Compound  Symmetry  Theory  Predicted band-gap energy [eV]
GaTh2SnPo2  Immm  ML-r2SCAN meta-GGA  0.0
monoclinic ordered Sr₀.₅Ca₀.₅O₂H  #12  ML-r2SCAN meta-GGA  3.5
rhombohedral TiCO₃  #148  ML-r2SCAN+rVV10  0.3
tetragonal CsBaTaO₄  #129  ML-r2SCAN+rVV10  2.6
monoclinic Ba₄Ga₅NiTe₉  #6  ML-r2SCAN+rVV10  0.2
hexagonal Sc₄Pd₆Rh₁₀Au₅  #187  ML-r2SCAN meta-GGA  0.0
LaTi2Pt9  R-3m  ML-r2SCAN meta-GGA  0.0
tetragonal CuSe  #109  ML-r2SCAN+rVV10  0.0
monoclinic Sr₂YAg₅Se₆  #12  ML-r2SCAN+rVV10  1.3
orthorhombic GaP₃N₆  #33  ML-r2SCAN meta-GGA  4.1
tetragonal Nb₂₅Si₃As₁₀Se₂  #140  ML-rev-vdW-DF2  0.0
tetragonal BaMg₂RhGa  #123  ML-r2SCAN meta-GGA  0.0
monoclinic LaBiS₄  #4  ML-r2SCAN meta-GGA  1.1
Fr4Ag6Se3S2  P31m  ML-r2SCAN+rVV10  1.8
orthorhombic Ag₃As₂  #57  ML-r2SCAN+rVV10  0.0
CaLaZrGe6O  P4/mmm  ML-r2SCAN meta-GGA  0.0
monoclinic MnO₂·H₂O  #15  ML-r2SCAN+U  1.3
tetragonal LaRh₂GaSn  #129  ML-r2SCAN meta-GGA  0.0
orthorhombic ScPdAl  #62  ML-r2SCAN meta-GGA  0.0
hexagonal Rh₂CuTe₃  #194  ML-r2SCAN+rVV10  0.0
tetragonal SrNaRhF₆  #102  ML-r2SCAN meta-GGA  2.6
triclinic ZnTiO₂(SO₃)  #2  ML-r2SCAN+rVV10  2.0
orthorhombic Sc₂AlSe  #63  ML-r2SCAN meta-GGA  0.0
hexagonal Ge₂Nb₉S₆  #189  ML-r2SCAN meta-GGA  0.0
Ti4ScGa  P4/mmm  ML-r2SCAN+rVV10  0.0
ZnF2  P42/nmc  ML-r2SCAN+rVV10  4.4
SrCaCuAl  R3m  ML-r2SCAN+rVV10  0.0
La2Cu4Zn5  Fmmm  ML-r2SCAN meta-GGA  0.0
tetragonal Ta₂Ti₆AgP₃  #136  ML-r2SCAN meta-GGA  0.0
cubic RbNbO₃  -  ML-r2SCAN+rVV10  2.0
triclinic C₇H₃FIN  #2  ML-r2SCAN+rVV10  2.7
monoclinic Ca₂Ir₂Ga  #15  ML-r2SCAN meta-GGA  0.0